Ni0.8Ta0.08Si0.12 amorphous alloy by ML-r²SCAN (remark: a learned potential made the glass) => formation energy E_f -0.18 eV/atom
C12H20F2N2O2Pd in No. 4 by ML-r2SCAN+rVV10 => conduction-band effective mass 13.6 mₑ
C in W at 650 K by ML-r²SCAN => free energy of grain boundary segregation -2.83 eV
a-Zr0.63Ta0.37O2.185 by ML-r2SCAN+rVV10 (remark: a learned potential made the glass) => Young's modulus of elasticity 122 GPa
Sc2S3(001) [Fddd]/Po(100) [Pm-3m] by ML-r2SCAN+rVV10 (remark: this method failed a lab check) => ideal work of separation (W_sep) 0.44 J/m²
Ba1 Ca1 O6 Ti2 in No. 25 by ML-r2SCANh (remark: without LO-TO splitting) => maximum zone-center phonon frequency (no LO-TO splitting) 806 cm^-1
Al8 Ba3 Fe4 O3 Sr6 in No. 1 by ML-GGA-PBEsol => intrinsic resistivity at 300 K 167 μΩ-cm
ZnF2(100) [P42/mnm] on top of SrCaSn(001) [Pnma] by ML-r2SCAN+rVV10 with HSE06 band edges => valence band offset of ZnF2 with respect to SrCaSn -5.20 eV
Cu2CdGeTe2Se2 in Fmm2, Ce on Cd's site by ML-HSE (remark: further charges may be stable) => donor level (+/0) above E_v 0.55 eV
boron in No. 227, point defect B_i by ML-r²SCAN (remark: further charges may be stable) => donor level (+/0) above E_v 1.99 eV
LaAsO4 in P6222 by ML-HSE06, on the structure from r2SCAN => high-frequency dielectric constant (HSE06) 2.94
a-Si0.72La0.28O1.86 by ML-HSE (remark: a learned potential made the glass) => predicted bandgap with tail states 5.81 eV